- SrCu3Zr4O12 [R-3m], at 300 K: ML-r2SCAN+U median free path (heat carriers) 13.5 nm
- Mg3O2Se [P-62m]: ML-r2SCAN+rVV10 magnetic moment 0.000 μB/atom
- rhombohedral lead hafnium platinum oxide Pb2HfPtO6 [R3]: ML-HSE06 magnetic moment 0.000 μB/atom
- tetragonal Ca-Ga-Zr compound CaGaZr2 [P4mm]: ML-r2SCAN elastic constant (C44) 44.3 GPa
- rhombohedral Y-Au-Zn-Al compound YAu4Zn2Al [R-3m]: ML-r2SCAN transverse sound speed 1.63 km/s
- tetragonal Ac-Ru-Al compound AcRuAl [P4/nmm]: ML-r2SCAN magnetic moment 0.000 μB/atom
- tetragonal Rh-Cu-In compound Rh3CuIn2 [P4/mmm]: ML-r2SCAN width of hyperbolic range 0.000 eV
- monoclinic Y-Co-Ir-Au compound Y4Co2IrAu [Cm]: ML-r2SCAN resistivity times mean free path 34.2 ×10⁻¹⁶ Ω m²
- tetragonal iron gallium silicide Fe14GaSi [P4/mmm]: ML-r2SCAN lowest plasma frequency 4.43 eV
- monoclinic palladium silver telluride PdAg2Te2 [Cc]: ML-r2SCAN elastic constant (C66) 12.2 GPa
- tetragonal Sm-Al-V-Pd compound Sm4Al3V34Pd [P4/nmm]: ML-r2SCAN interband ε2 (1 eV) 46.9
- monoclinic Sc4GeAs2S [P2/m]: ML-r2SCAN states at Fermi level 0.143 per eV per atom
- rhombohedral Ir2AgTl3Na2Br16 [R-3]: ML-r2SCAN+rVV10 estimated band gap with spin-orbit coupling 0.13 eV
- trigonal KHo3B6C6 [P312]: ML-r2SCAN states at Fermi level 0.144 per eV per atom
- monoclinic Sb2SeS2 [P21/c], calculated at 300 K: ML-r2SCAN+rVV10 lattice thermal conductivity 1.37 W/(m K)
- triclinic lutetium niobium oxide Lu3NbO7 [P1]: ML-r2SCAN hydrostatic bulk modulus 162 GPa
- tetragonal calcium chromium fluoride Ca2CrF6 [P42/mnm]: ML-r2SCAN+U shifted to the HSE06 gap refractive index at 589 nm (across c) 1.43
- rhombohedral Mg3YCa3LiS8 [R-3m]: ML-r2SCAN+SOC valence spin splitting coefficient α 0.0000 eV Å
- triclinic Sr-Fe-Sc compound SrFe4Sc2 [P1]: ML-r2SCAN daylight through a 10 nm film 27.6 %
- Mg4Ir2InSi [P-6m2]: ML-r2SCAN width of hyperbolic range 0.002 eV
- orthorhombic Ca-Ag-Ga compound Ca6AgGa5 [Cmmm]: ML-r2SCAN interband ε2 (1 eV) 18.7
- Au4MnSi2S7 [C2]: ML-r2SCAN bulk over shear modulus 2.80
- cubic aluminum zirconium niobium oxide Al4Zr3NbO12 [Im-3m]: ML-r2SCAN+U Poisson ratio 0.299
- tetragonal Rb2Sr3Al4Si8Ni7 [I4/mmm]: ML-r2SCAN elastic constant (C12) 36 GPa